Predictions of a model fitted to DFT for possibly hypothetical materials (not calculations)

We ran ML-r2SCAN meta-GGA on RbCaSeF in P3m1 and found that its static ε_r is 7.5.
When Li2LaGdF8 in I-4 is calculated with ML-HSE06 hybrid DFT, the estimated bandgap is 9.32 eV.
When the (110) BiMg2LiP surface in Cmcm is calculated with ML-r²SCAN+rVV10, the surface energy is 0.55 J/m^2.
We ran ML-r2SCAN meta-GGA on PtMg2Si3 in Fmmm and found that its plasma frequency is 4.50 eV.
We ran ML-r²SCAN with HSE06 band edges on the ZrCu5/AlGaN2 (000-1) contact (remark: this method failed a lab check) and found that its φ_Bn is 1.95 eV.
We ran ML-r²SCAN+rVV10 on H21C29N5O13 in P1 and found that its estimated bandgap is 1.76 eV.
When the point defect Th_i in InSr3N3 in P6_3/m is calculated with ML-DD-RSH-CAM (remark: further charges may be stable), the (1+/0) level relative to the valence band maximum is 1.59 eV.
We ran ML-r²SCAN+rVV10 with HSE06 band edges on the CaCO3 (10−14) (calcite structure)–CuAu (101) interface and found that its φ_Bn is 4.04 eV.